crystal	space group	functional	result
ThTiSe4	C2/m	ML-r2SCAN+rVV10	cohesion energy 5.2 eV atom⁻¹
Ru3Rh2	P4/mmm	ML-r2SCAN meta-GGA	root-mean-square Fermi velocity 6.2 ×10⁵ m/s
tetragonal PdS(110)/tetragonal GeO2(100) interface	-	ML-r2SCAN+rVV10 with HSE06 band edges	ΔEc (film relative to the substrate) -0.5 eV
HfCoRuAl	P4/mmm	ML-r2SCAN meta-GGA	ε″ (interband, 0.75 eV) 28
Ca3O2Cl2	P21/c	ML-r2SCAN with spin–orbit coupling	magnitude of the conduction-band spin splitting 0 meV
Ca3PtCd3Ge2	P-62m	ML-r2SCAN meta-GGA	ε″ (interband, 1.25 eV) 16
Ti6SnSe2	P-4m2	ML-r2SCAN meta-GGA	reflectance dip wavelength 442 nm
Fr2Sr2TiCr2As2P4	Pm	ML-r2SCAN meta-GGA	spontaneous magnetization 0.06 T
Ho12Ga3Fe9Ni4	P-6m2	ML-r2SCAN meta-GGA	electrical resistivity times electron MFP 39 ×10⁻¹⁶ Ω m²
MnInAlTe4	I-4	ML-r2SCAN+rVV10	12 component of the elastic stiffness tensor in Voigt notation 22 GPa
Er2Rh3Ga	R-3m	ML-r2SCAN meta-GGA	ε″ (interband, 5 eV) 7.0
PdAg5	Cm	ML-r2SCAN meta-GGA	fraction of daylight transmitted by a 10-nm-thick film 39 %